Predictions of a model fitted to DFT (not calculations):

[ML-r2SCAN] HfO2 with a largely disordered Ru3Pt metal gate, with 2 interfacial O atoms per nm² (remark: a learned potential made the glass; this method failed a lab check): effective work function (EWF) = 4.94 eV
[ML-r2SCAN] crystalline Ta3HfN4 on amorphous Al2O3 (remark: a learned potential made the glass; this method failed a lab check): effective work function (EWF) = 4.72 eV
[ML-r2SCAN] HfO2 with a Bi3Ti metal gate, with 7 interfacial O atoms per nm² (remark: a learned potential made the glass; this method failed a lab check): effective work function (EWF) = 4.52 eV
[ML-r2SCAN] ZrO2 with a crystalline Os3Tc metal gate, with 4.5 interfacial O atoms per nm² (remark: a learned potential made the glass; this method failed a lab check): effective work function (EWF) = 4.85 eV
[ML-r2SCAN] crystalline Sb3Ni on amorphous Al2O3 (remark: a learned potential made the glass; this method failed a lab check): effective work function (EWF) = 4.70 eV
[ML-r2SCAN] Al2O3 with a MoOs metal gate, with 2 interfacial O atoms per nm² (remark: a learned potential made the glass; this method failed a lab check): effective work function (EWF) = 4.45 eV
[ML-r2SCAN] HfSiO4 with an Os3Re metal gate (remark: a learned potential made the glass; this method failed a lab check): effective work function (EWF) = 4.64 eV
[ML-r2SCAN] SiO2 with a Cd3Zr metal gate (remark: a learned potential made the glass; this method failed a lab check): effective work function (EWF) = 3.69 eV
[ML-r2SCAN] ZrO2 with an Ag3Al metal gate (remark: a learned potential made the glass; this method failed a lab check): effective work function (EWF) = 3.86 eV
[ML-r2SCAN] ZrO2 with a CaPb metal gate (remark: a learned potential made the glass; this method failed a lab check): effective work function (EWF) = 3.55 eV
[ML-r2SCAN] ZrO2 with a Sb3Ti metal gate (remark: a learned potential made the glass; this method failed a lab check): effective work function (EWF) = 4.30 eV
[ML-r2SCAN] Al2O3 with an AuGa metal gate (remark: a learned potential made the glass; this method failed a lab check): effective work function (EWF) = 4.16 eV
[ML-r2SCAN] ZrO2 with a Be3Sn metal gate (remark: a learned potential made the glass; this method failed a lab check): effective work function (EWF) = 3.65 eV
[ML-r2SCAN] Al2O3 with a crystalline AlNb metal gate, with 2 interfacial O atoms per nm² (remark: a learned potential made the glass; this method failed a lab check): effective work function (EWF) = 3.95 eV
[ML-r2SCAN] Ga3Ru on amorphous HfO2 (remark: a learned potential made the glass; this method failed a lab check): effective work function (EWF) = 3.77 eV
[ML-r2SCAN] Al2O3 with a crystalline NbZr metal gate (remark: a learned potential made the glass; this method failed a lab check): effective work function (EWF) = 3.70 eV